Rough figures, taken from calculations and perturbed at random

approximate HSE06 gives F in an interstitial position next to an In vacancy in bixbyite In₂O₃ in Ia-3 (remark: v_In–F_i(0) can rearrange into a lower defect; the host may rearrange around v_In–F_i(0); v_In–F_i can rearrange into a lower defect; F_i can rearrange into a lower defect) an association energy for V_In[0] + Fᵢ[0] → (V_In-Fᵢ)[0] (positive means attraction) of 0.73 eV.
approximate HSE06 predicts that H in an interstitial position next to substitutional S on the As site in GaAs has an association energy for Fermi level at the valence band maximum (positive means attraction) of -0.28 eV.
approximate HSE06 gives substitutional F on the O site next to substitutional B on the Be site in bromellite (BeO) (remark: B_Be–F_O(-3) can rearrange into a lower defect; B_Be–F_O can rearrange into a lower defect) an association energy for B_Be[−2] + F_O[−1] → (B_Be-F_O)[−3] (positive means attraction) of 2.95 eV.
approximate HSE06 gives Ga on Hf's site next to W on Hf's site in HfZrO4 in Pc (an ordered alloy) (remark: a level of Ga_Hf–W_Hf may be missing) an association energy for Ga_Hf[−1] + W_Hf[0] → (Ga_Hf-W_Hf)[−1] (positive means attraction) of -0.04 eV.